Within ML-r2SCAN, CeZnF6 [No. 148] is found to have a static dielectric constant ε0 of 9.2. GaAs/In0.3125Al0.6875As0.875P0.125 on GaAs0.5625Sb0.4375(110) was studied in ML-HSE06+SOC (remark: this method failed a lab check), where its VBO (first layer − the second layer) equals 0.46 eV. a-Al0.7In0.3O1.5 on a GaN substrate was studied in ML-r2SCAN with hybrid band edges (remark: a learned potential made the glass; this method failed a lab check), where its CBO (insulator − the semiconductor) equals 0.34 eV. Lu2Ca3O6 [No. 155] was studied in ML-r2SCAN, where its predicted band gap equals 4.10 eV. Within ML-r2SCAN, Pt2IrZn4Sc5Yb2 [No. 123] is found to have a B0 of 92 GPa. Sr6Mg4Ag3Sb12Rh14W [No. 6] was studied in ML-r2SCAN, where its ΔHf equals -0.66 eV atom⁻¹. the junction between SrSn0.75Ge0.25O3 and KNb0.25Sb0.75O3 (substrate: GdScO3(001)) was studied in an ML model of a dielectric-dependent hybrid+SOC (remark: this method failed a lab check), where its VBO (first layer − the second layer) equals 0.03 eV. melt-quenched amorphous Bi25.9Ta10.1O64 was studied in ML-r2SCAN+rVV10 (remark: a learned potential made the glass), where its ρ equals 8.49 g/cm^3. Within ML-r2SCAN, Ti4Nd6Ca3O20 [No. 62] (remark: 4f levels left out) is found to have a predicted band gap of 3.37 eV. Within ML-r2SCAN, OsInSr2O6 [No. 14] is found to have a me* of 2.25 mₑ. Within ML-r2SCAN, LaZn5 on top of Si (001), with segregated Cl is found to have an interfacial energy γ of 0.34 J/m². Within ML-HSE06+SOC, the junction between In0.25Al0.75As and Al0.8125Ga0.1875As (substrate: GaAs(001)) (remark: this method failed a lab check) is found to have a CBO (second layer − the first layer) of 0.03 eV. the 1L InSe/Tl (0001) interface was studied in ML-r2SCAN+rVV10, where its work per unit area to rigidly separate the interface equals 0.40 J/m². PbFe2SO6 [No. 25] was studied in ML-r2SCAN+rVV10, where its me* equals 1.35 mₑ. CrO(SO4) [P-1] was studied in ML-r2SCAN, where its hole effective mass equals 1.52 mₑ. Within ML-r2SCAN and HSE06, ScMg2LaO5 [No. 63] is found to have a static dielectric constant ε0 of 27.4.